These calculated values have been blurred a little, so none is exact

approximate HSE06 hybrid DFT run on ordered Hf0.5Zr0.5O2 in Pc, (W_Hf–N_O) defect complex, an ordered alloy (remark: a level of N_O–W_Hf may be missing) finished: E_bind (positive if bound) for (N_O-W_Hf)• from N_O′ + W_Hf•• = 1.42 eV